A fitted model's guesses for known or invented materials (not calculations)

Formula, Symmetry, Case, Functional, Remark, Result
Cu13Ga2, P-1, (01-1) slab, ML-DFT (r2SCAN), -, surface energy σ 1.42 J/m2
TlCl(110) grown on AlGa3N4(010) [wurtzite (11-20)], -, -, ML-r2SCAN+rVV10, this method failed a lab check, work of separation 0.77 J/m2